* MgZrO3 in Pm-3m, (110) surface, from the bulk band edges: ML-r2SCAN meta-GGA E_vac − E_VBM 6.08 eV
* rhombohedral BBe₄NO₄ in R3m, rhombohedral, (0001) surface plane, from the bulk band edges: ML-HSE06 hybrid DFT E_vac − E_VBM 7.57 eV
* monoclinic AgCd₂GaO₂S₂ in Cm, monoclinic, (010) surface plane, from the bulk band edges: ML-r2SCAN+rVV10 E_vac − E_VBM 5.74 eV
* rhombohedral Bi₄K₅S₈SbSe₂ in R3̄m, rhombohedral, (112̄3) surface plane, from the bulk band edges: ML-r2SCAN meta-GGA E_vac − E_VBM 4.29 eV
* monoclinic MgO₄Sb₂ in C2/m, monoclinic, (100) surface plane, from the bulk band edges: ML-HSE06 hybrid DFT E_vac − E_VBM 5.56 eV
* triclinic H₂O₂₀P₄Zn₉ in P1, triclinic, (011̄) surface plane, from the bulk band edges: ML-HSE06 hybrid DFT E_vac − E_VBM 8.46 eV
* orthorhombic MgP₂ in Cmce, orthorhombic, (011) surface plane, from the bulk band edges: ML-r2SCAN meta-GGA E_vac − E_VBM 4.86 eV
* hexagonal Ca₃O₈Pd₂Sr in P6₃/mmc, hexagonal, (101̄1) surface plane, from the bulk band edges: ML-HSE06 hybrid DFT E_vac − E_VBM 4.92 eV
* monoclinic Co₂GeO₇V₂Zn in Cm, monoclinic, (130) surface plane, from the bulk band edges: ML-r2SCAN meta-GGA E_vac − E_VBM 4.30 eV
* orthorhombic HfO₂ in Pbca, orthorhombic, (001) surface plane, from the bulk band edges: ML-HSE06 hybrid DFT E_vac − E_VBM 9.04 eV
* Be13C5N2 in P-3m1, (01-12) surface, from the bulk band edges: ML-HSE06 hybrid DFT E_vac − E_VBM 4.01 eV
* monoclinic As₇ErIn₈P₂Te in C2, monoclinic, (110) surface plane, from the bulk band edges: ML-HSE06 hybrid DFT (remark: 4f levels left out) E_vac − E_VBM 5.21 eV
* tetragonal Ag₂BaO₂ in I4₁/amd, tetragonal, (100) surface plane, from the bulk band edges: ML-r2SCAN meta-GGA E_vac − E_VBM 4.09 eV
* CsK2In(PO4)2 in P-3m1, (01-11) surface, from the bulk band edges: ML-r2SCAN meta-GGA E_vac − E_VBM 5.63 eV
* FeNO4 in Cmcm, (010) surface, from the bulk band edges: ML-r2SCAN+U E_vac − E_VBM 8.72 eV
* C7H8Br2 in P-1, (01-1) surface, from the bulk band edges: ML-r2SCAN+rVV10 E_vac − E_VBM 5.74 eV
* monoclinic BaBrO₄Tc in C2/m, monoclinic, (101̄) surface plane, from the bulk band edges: ML-r2SCAN meta-GGA E_vac − E_VBM 7.08 eV
* rhombohedral FNSr₂ in R3̄m, rhombohedral, (101̄4) surface plane, from the bulk band edges: ML-r2SCAN meta-GGA E_vac − E_VBM 2.58 eV
* monoclinic Cl₃FrSn in P2₁/c, monoclinic, (100) surface plane, from the bulk band edges: ML-r2SCAN+rVV10 E_vac − E_VBM 5.56 eV
* BiNbS4 in Cmc21, (021) surface, from the bulk band edges: ML-r2SCAN meta-GGA E_vac − E_VBM 5.72 eV
* monoclinic AgC₂O₆Y in C2/c, monoclinic, (221̄) surface plane, from the bulk band edges: ML-r2SCAN meta-GGA E_vac − E_VBM 6.73 eV
* orthorhombic Be₂PoTe in Pmc2₁, orthorhombic, (010) surface plane, from the bulk band edges: ML-HSE06 hybrid DFT E_vac − E_VBM 5.10 eV
* orthorhombic CsMnO₆Te in P2₁2₁2, orthorhombic, (001) surface plane, from the bulk band edges: ML-r2SCAN+U+rVV10 E_vac − E_VBM 4.59 eV
* BiInS3 in Pnma, (100) surface, from the bulk band edges: ML-r2SCAN meta-GGA E_vac − E_VBM 6.35 eV